Within ML-DFT (r2SCAN), HfNb$_2$Ru$_5$C$_2$ (space group No. 65) is found to have a predicted band gap including spin-orbit coupling of 0.00 eV.

Fe$_5$In$_4$Ga (space group No. 123) was studied in ML-DFT (r2SCAN), where its worst-axis resistivity scaling figure of merit ρ$_0$ × λ equals 40.9 ×10⁻¹⁶ Ω m².

Within ML-DFT (r2SCAN), V5CoCuPd3Ru6 (space group P1) is found to have a R(450 nm) of 66.5 %.

Tb4SiNi4Ge3Se5 (space group P-62m) was studied in ML-DFT (r2SCAN), where its smallest intraband plasma frequency equals 1.05 eV.